A fitted model's guesses

ML-r2SCAN meta-GGA run on Y3Mg3Rh2Au [Pnma] finished: plasma frequency = 3.06 eV
ML-r2SCAN meta-GGA run on CoRhSi [P4/nmm] finished: plasma frequency = 3.05 eV
ML-r2SCAN meta-GGA run on HfPd6Sn [P4/mmm] finished: intraband plasma energy at the r2SCAN level = 2.78 eV
ML-r2SCAN meta-GGA run on Hf2MnIr [P4/mmm] finished: plasma frequency = 3.14 eV
ML-r2SCAN meta-GGA run on TiNiZn5 [P4/mmm] finished: plasma frequency = 4.23 eV
ML-r2SCAN meta-GGA run on Sc6PTe3Se2 [C2/m] finished: plasma frequency = 2.63 eV
ML-r2SCAN meta-GGA run on Sc6Se5 [P-3m1] finished: plasma frequency = 2.35 eV
ML-r2SCAN meta-GGA run on La6PtSn2 [P-62m] finished: plasma frequency = 1.83 eV
ML-r2SCAN meta-GGA run on Sc4VRu5 [P4/mmm] finished: plasma frequency = 5.53 eV
ML-r2SCAN meta-GGA run on Fe2NiPt3 [Cmmm] finished: plasma frequency = 5.73 eV
ML-r2SCAN meta-GGA run on VZn2In8 [Pmc21] finished: plasma frequency = 3.57 eV
ML-r2SCAN meta-GGA run on La4Pt3Cu [Pmm2] finished: plasma frequency = 4.47 eV
ML-r2SCAN meta-GGA run on TaMnPt2 [P4/mmm] finished: plasma frequency = 4.10 eV
ML-r2SCAN meta-GGA run on La2CaRh3Al4 [P-4m2] finished: plasma frequency = 3.65 eV
ML-r2SCAN meta-GGA run on Sc2Au4GaSn [R-3m] finished: plasma frequency = 4.55 eV
ML-r2SCAN meta-GGA run on K2Mg6Sc9In8Pd3Pt9 [R3] finished: plasma frequency = 2.52 eV